Calculated results with some random noise added

baddeleyite-type HfO₂, indium-on-hafnium substitution next to a tin-on-hafnium substitution by approximate DFT-HSE06 → (−1/−3) thermodynamic transition level above the valence band edge 4.82 eV